Machine-learning estimates, not calculations

Crystal	Space group	Case	Method	Remark	Result
HfO2	No. 29	(Ag_{Hf} + Ti_{Hf}) complex	ML-predicted hybrid DFT (HSE06)	shallow levels aren't counted	transition level below conduction band (-1/-2) 4.43 eV
C	No. 227	(Ga_{C} + Sb_{C}) complex	surrogate hybrid DFT (HSE06)	shallow levels aren't counted	transition level below conduction band (+2/+1) 3.99 eV
MgO	-	(P_{O} + Li_{i}) complex	ML-estimated hybrid DFT (HSE06)	shallow levels aren't counted	transition level below conduction band (+1/0) 4.18 eV
GaN	-	(F_{N} + Ta_{Ga}) complex	ML-hybrid DFT (HSE06)	shallow levels aren't counted	transition level below conduction band (+2/+1) 0.77 eV
CdTe	-	(Ca_{Cd} + v_{Te}) complex	ML-estimated hybrid DFT (HSE06)	shallow levels aren't counted	transition level below conduction band (+2/0) 0.47 eV
alpha-quartz SiO2	No. 154	(Hf_{Si} + Zn_{Si}) complex	ML-hybrid DFT (HSE06)	shallow levels aren't counted	transition level below conduction band (+1/0) 7.66 eV
monoclinic ZrO2	No. 14	(Ga_{Zr} + Fe_{i}) complex	estimated hybrid DFT (HSE06)	shallow levels aren't counted	transition level below conduction band (+1/0) 2.58 eV
4H-SiC	P63mc	Ga on C's site next to Mg on Si's site	ML-estimated hybrid DFT (HSE06)	shallow levels aren't counted	transition level below conduction band (-2/-3) 0.12 eV
hexagonal BN	-	(Ga_{B} + W_{B}) complex	estimated hybrid DFT (HSE06)	shallow levels aren't counted	transition level below conduction band (-1/-2) 0.12 eV
InP	-	(Mg_{In} + Si_{P}) complex	ML-estimated hybrid DFT (HSE06)	shallow levels aren't counted	transition level below conduction band (-1/-2) 0.85 eV
CuAu-I ordered InGaAs2	-	(O_{As} + S_{As}) complex, ordered arrangement of the alloy atoms	surrogate hybrid DFT (HSE06)	shallow levels aren't counted	transition level below conduction band (+2/0) 0.13 eV
hexagonal La2O3	-	(C_{La} + F_{O}) complex	estimated hybrid DFT (HSE06)	shallow levels aren't counted	transition level below conduction band (-2/-4) 1.12 eV
θ-Al2O3	C2/m	La on Al's site next to Mg on Al's site	ML-estimated hybrid DFT (HSE06)	shallow levels aren't counted	transition level below conduction band (0/-1) 5.31 eV